Values estimated by a neural network for known or invented materials

Task: estimate the ML-r2SCAN with HSE06 band edges result for the ZrAs/3C-SiC(100) interface (remark: this method failed a lab check).
Answer: electron barrier 0.43 eV

Task: estimate the ML-r2SCAN with HSE06 band edges result for Ca2In on Si(001), with segregated Pd (remark: this method failed a lab check).
Answer: electron barrier 0.42 eV

Q: What does ML-r2SCAN with HSE06 band edges give for the NbGe2/In2AsP(110) interface (remark: this method failed a lab check)?
A: The electron barrier is -0.10 eV.

Task: estimate the ML-r2SCAN with HSE06 band edges result for the NiP/InP(100) interface (remark: this method failed a lab check).
Answer: electron barrier 0.41 eV

Q: What does ML-r2SCAN with HSE06 band edges give for the Mo3Si/AlN(000-1) interface (remark: this method failed a lab check)?
A: The electron barrier is 2.36 eV.

Q: What does ML-r2SCAN with HSE06 band edges give for the ZrRu/H-terminated diamond(111) interface (remark: this method failed a lab check)?
A: The electron barrier is 3.93 eV.

Q: What does ML-r2SCAN with HSE06 band edges give for Er on 4H-SiC(000-1) (remark: this method failed a lab check; 4f levels left out)?
A: The electron barrier is 2.17 eV.

Q: What does ML-r2SCAN with HSE06 band edges give for the YNi3/InP(110) interface (remark: this method failed a lab check)?
A: The electron barrier is 0.15 eV.

Task: estimate the ML-r2SCAN with HSE06 band edges result for the RhSb/GaN(0001) interface (remark: this method failed a lab check).
Answer: electron barrier 0.65 eV

Q: What does ML-r2SCAN with HSE06 band edges give for the V2C/c-BN(001) interface (remark: this method failed a lab check)?
A: The electron barrier is 3.04 eV.

Task: estimate the ML-r2SCAN with HSE06 band edges result for the V3Rh/CdS(10-10) interface (remark: this method failed a lab check).
Answer: electron barrier 0.09 eV

Task: estimate the ML-r2SCAN with HSE06 band edges result for the ZrNi2Si2/InGaAs2(001) interface (remark: this method failed a lab check).
Answer: electron barrier -0.02 eV

Task: estimate the ML-r2SCAN with HSE06 band edges result for the TiRh3/AlGaAs2(001) interface (remark: this method failed a lab check).
Answer: electron barrier 0.88 eV

Q: What does ML-r2SCAN with HSE06 band edges give for Sc3In on Si(110) (remark: this method failed a lab check)?
A: The electron barrier is 0.28 eV.

Task: estimate the ML-r2SCAN with HSE06 band edges result for the CoSn2/F-terminated diamond(100) interface (remark: this method failed a lab check).
Answer: electron barrier 1.35 eV

Task: estimate the ML-r2SCAN with HSE06 band edges result for the VZn3/BP(110) interface (remark: this method failed a lab check).
Answer: electron barrier 1.33 eV